A machine-learned model estimated all of the following values to approximate the stated functional; they are not calculations or measurements. Some random noise has been added.

The surrogate HSE06 data give the pair binding energy (neutral charge states, negative if unbound) for an extra O atom between lattice sites in the first coordination shell of Se on a host lattice site in silicon as 0.8 eV.
The surrogate HSE06 value of the defect-pair binding energy (all species neutral, positive for attraction) for the nearest-neighbour pair of a single P atom replacing Ge and substitutional vanadium in germanium is about 1.5 eV.
If surrogate HSE06 is used for Cr at a site normally held by Si and a single Al interstitial on neighbouring sites in SiGe, ordered as zinc blende (the real alloy is random), the resulting binding energy (drop in energy from two distant neutral defects to one neutral pair) is 2.44 eV.
The surrogate HSE06 data give the binding energy of the added interstitial for an extra Li atom between lattice sites held at a single N3V defect in Ge (Fd-3m) (remark: all defects neutral) as about 2.3 eV.
Our surrogate HSE06 estimate of the pair binding strength (energy by which the neutral pair lies below its separate neutral constituents) for the nearest-neighbour configuration of substitutional Br on the Ge site and Mg on the Ge sublattice in germanium is about 2.68 eV.
The predicted defect-pair binding energy for Ge (Fd-3m) containing a single Ta atom replacing Ge and the Ti interstitial as nearest neighbours (remark: all defects neutral), using surrogate HSE06, is about 1.3 eV.
For the first-neighbour pair formed by B occupying one Ge site and the Bi_Si substitutional defect in SiGe, ordered as zinc blende (the real alloy is random), surrogate HSE06 gives the binding energy (neutral pair relative to its separate neutral parts, positive if bound) as 1.4 eV.
Modelling a pair of adjacent defects in SiGe comprising Na on the Ge sublattice and an extra Fe atom between lattice sites with surrogate HSE06, one finds that the neutral-pair binding energy (positive when the pair is more stable than its separate neutral parts) is about 2.46 eV.
With exchange and correlation described by surrogate HSE06, the capture energy (drop in energy on adding one neutral interstitial to the neutral cluster) for the complex formed when one Ru atom in an interstitial position joins a dopant-vacancy complex of composition C2V in Si (Fd-3m) is about 3.5 eV.
Surrogate HSE06 pair binding energy (neutral charge states, negative if unbound) for Li occupying one Si site and a single La atom replacing Si on neighbouring sites in SiGe, ordered as zinc blende (the real alloy is random): 2.00 eV.
Applied to Y substituting for Ge and a substitutional Ru atom in adjacent positions in the Ge (Fd-3m) lattice, surrogate HSE06 gives the pair binding energy (neutral charge states, negative if unbound) as 1.6 eV.
The surrogate HSE06 result for the pairwise binding energy of a single S atom replacing Ge next to Bi on the Ge sublattice in SiGe, ordered as zinc blende (the real alloy is random) (remark: all defects neutral) is 0.0 eV.
